{"formula": "CuPd(110) coating on SnO2(101)", "xc": "ML-r2SCAN+rVV10 with HSE06 band edges", "Φ_Bn [eV]": 0.17}
{"formula": "NiAl(110) coating on Sr-terminated SrHfO3(101)", "xc": "ML-r2SCAN+rVV10 with HSE06 band edges", "Φ_Bn [eV]": 1.92}
{"formula": "Cu3Au(111) coating on rutile-type SiO2(100)", "xc": "ML-r2SCAN+rVV10 with HSE06 band edges", "Φ_Bn [eV]": 2.55}
{"formula": "Al3Sc(111) coating on ZnO(11−20)", "xc": "ML-r2SCAN+rVV10 with HSE06 band edges", "Φ_Bn [eV]": -0.28}
{"formula": "Cu3Au(111) coating on LiGaO2(010)", "xc": "ML-r2SCAN+rVV10 with HSE06 band edges", "Φ_Bn [eV]": 1.88}
{"formula": "Bi(0001) coating on MgF2(101)", "xc": "ML-r2SCAN+rVV10 with HSE06 band edges", "Φ_Bn [eV]": 3.06}
{"formula": "CoAl(110) on KTaO3(110) (cubic perovskite structure)", "xc": "ML-r2SCAN+rVV10 with HSE06 band edges", "Φ_Bn [eV]": -0.30}
{"formula": "TiAl(101) coating on ScPO4(100)", "xc": "ML-r2SCAN+rVV10 with HSE06 band edges", "Φ_Bn [eV]": 1.76}
{"formula": "Ni(111) coating on LiGaO2(010)", "xc": "ML-r2SCAN+rVV10 with HSE06 band edges", "Φ_Bn [eV]": 1.68}
{"formula": "CoAl(110) coating on PbF2(111)", "xc": "ML-r2SCAN+rVV10 with HSE06 band edges", "Φ_Bn [eV]": 2.24}
{"formula": "CuPd(110) coating on BP(110)", "xc": "ML-r2SCAN+rVV10 with HSE06 band edges", "Φ_Bn [eV]": 1.36}
{"formula": "Fe(110) coating on BaSO4(001)", "xc": "ML-r2SCAN+rVV10 with HSE06 band edges", "Φ_Bn [eV]": 3.59}
{"formula": "Ir(001) coating on LaOBr(001)", "xc": "ML-r2SCAN+rVV10 with HSE06 band edges", "Φ_Bn [eV]": 1.93}
{"formula": "Cd(0001) coating on PbF2(110)", "xc": "ML-r2SCAN+rVV10 with HSE06 band edges", "Φ_Bn [eV]": 2.05}
{"formula": "Rh(001) coating on KCl(110)", "xc": "ML-r2SCAN+rVV10 with HSE06 band edges", "Φ_Bn [eV]": 2.57}
{"formula": "Cr(110) coating on SnO2(100)", "xc": "ML-r2SCAN+rVV10 with HSE06 band edges", "Φ_Bn [eV]": -0.54}
{"formula": "Re(0001) coating on β-silicon nitride-type Si3N4(0001)", "xc": "ML-r2SCAN+rVV10 with HSE06 band edges", "Φ_Bn [eV]": 3.82}
{"formula": "CuAu(101) coating on MgSiN2(010)", "xc": "ML-r2SCAN+rVV10 with HSE06 band edges", "Φ_Bn [eV]": 3.20}
{"formula": "Pd(001) on CaO(001) (rock salt structure)", "xc": "ML-r2SCAN+rVV10 with HSE06 band edges", "Φ_Bn [eV]": 3.09}
{"formula": "AgMg(110) coating on GaN(11−20)", "xc": "ML-r2SCAN+rVV10 with HSE06 band edges", "Φ_Bn [eV]": 1.30}
{"formula": "CoAl(110) coating on ZnWO4(010)", "xc": "ML-r2SCAN+rVV10 with HSE06 band edges", "Φ_Bn [eV]": 0.45}
{"formula": "Ir(111) coating on BaO(110)", "xc": "ML-r2SCAN+rVV10 with HSE06 band edges", "Φ_Bn [eV]": 1.34}
{"formula": "CoAl(110) coating on corundum-type In2O3(0001)", "xc": "ML-r2SCAN+rVV10 with HSE06 band edges", "Φ_Bn [eV]": -0.56}
{"formula": "Os(0001) coating on BaO-terminated BaZrO3(001)", "xc": "ML-r2SCAN+rVV10 with HSE06 band edges", "Φ_Bn [eV]": 2.42}